Surrogate-model predictions

{"formula": "Ce(111) on ZnAl2O4(001) (spinel structure)", "xc": "estimated r2SCAN+rVV10", "remark": "this method failed a lab check: a work of adhesion's change between two substrates", "work of separation [J m-2]": 1.9}
{"formula": "LaSe(100)/SrTiN2(001)", "xc": "estimated r2SCAN+rVV10", "remark": "this method failed a lab check: work of separation", "work of separation [J m-2]": 0.56}